Estimated by a model fitted to DFT

* CaF2 (calcium difluoride) in Fm-3m, #225, diffusion of interstitial Mo, fluorite-type, 2+ charge state: ML-predicted HSE06 hybrid DFT migration barrier 2.04 eV
* diamond-cubic germanium in Fd-3m, #227, substitutional I atom paired with a substitutional Al atom: surrogate HSE06 hybrid DFT binding energy for Al_Ge′ + I_Ge^•• → (Al_Ge-I_Ge)^• (energy cost of separating the pair) 1.05 eV
* wurtzite BeO in P63mc, C on Be's site next to Y on Be's site: ML-predicted HSE06 hybrid DFT binding energy for C_Be′′ + Y_Be′ → (C_Be-Y_Be)′′′ (energy cost of separating the pair) 4.13 eV
* monoclinic ZrO2 in P21/c, Ba on Zr's site next to Si on O's site: ML-HSE06 hybrid DFT (remark: shallow levels aren't counted) charge-state transition level (4+/2+) referenced to the VBM 2.66 eV
* Si in Fd-3m, Ru migration by the interstitial mechanism, diamond-cubic, charge +2: estimated r2SCAN meta-GGA migration barrier 1.21 eV
* cubic diindium trioxide, interstitial Fe atom paired with a Sc atom occupying an In lattice site: surrogate HSE06 hybrid DFT (remark: shallow levels aren't counted) charge-state transition level (3+/2+) referenced to the VBM 0.86 eV
* LiTaO3 (lithium metatantalate) in R3c, #161, diffusion of interstitial S, rhombohedral, 2- charge state: ML-estimated r2SCAN meta-GGA migration barrier 1.26 eV
* alpha-Al2O3 in R-3c, B on Al's site next to C on Al's site: ML-HSE06 hybrid DFT (remark: shallow levels aren't counted) charge-state transition level (2+/+) referenced to the VBM 0.9 eV
* h-BN in P63/mmc, Li on B's site next to a vacancy of N: estimated HSE06 hybrid DFT (remark: shallow levels aren't counted) charge-state transition level (+/0) referenced to the VBM 0.97 eV
* alpha-quartz silicon(IV) oxide, interstitial Fe atom paired with a Sn atom occupying a Si lattice site: surrogate HSE06 hybrid DFT binding energy for Sn_Si^× + Fe_i^• → (Sn_Si-Fe_i)^• (energy cost of separating the pair) 0.32 eV
* C in Fd-3m, Ru on C's site next to Si on C's site: ML-HSE06 hybrid DFT binding energy for Ru_C′ + Si_C^× → (Ru_C-Si_C)′ (energy cost of separating the pair) -0.49 eV
* 4H-carborundum, interstitial N atom paired with a Ga atom occupying a Si lattice site: ML-estimated HSE06 hybrid DFT (remark: shallow levels aren't counted) charge-state transition level (2+/+) referenced to the VBM 0.11 eV